Machine-learning estimates, not calculations

I4/mcm Hf2Ge(101) on I4/mmm WSi2(101) | ML-r2SCAN+rVV10 | work of separation 3.53 J/m²